Estimated by a model fitted to DFT

HoRh(110) on top of CuCl(110) by ML-predicted r²SCAN+rVV10 (remark: this method failed a lab check: work of separation) → work of separation 1.97 J/m²
AlInAs2(001) [zincblende (100)] on top of tetragonal ZrO2(001) by ML-predicted r²SCAN+rVV10 → work of separation 0.55 J/m²